Estimates, from a fitted model

Columns: ML-estimated smallest direct gap [electron volts]; ML-estimated Debye characteristic temperature [kelvin]; ML-estimated enthalpy of formation [eV/atom]; ML-estimated bulk modulus [GPa]; ML-estimated highest phonon frequency [wavenumbers]
NiS3 | 1.65 356 -0.33 49.8 507
Al$_{2}$AsSb | 1.87 335 -0.41 67 366
Ba$_{0.25}$Ca$_{0.75}$TiO$_{3}$ | 3.88 564 -3.46 160 769
Ge$_{0.8}$Sn$_{0.2}$S | 1.47 253 -0.39 36.1 326
K$_{2}$PdN$_{2}$ | 1.87 266 -0.20 36.8 1064
In$_{4}$Ag$_{2}$Te$_{3}$Se$_{4}$ | 1.08 166 -0.45 34.8 213
FeSn2N2Cl4 | 2.27 215 -0.68 30.6 746
B$_{1.2}$Ga$_{0.8}$O$_{3}$ | 6.93 710 -2.52 157 1365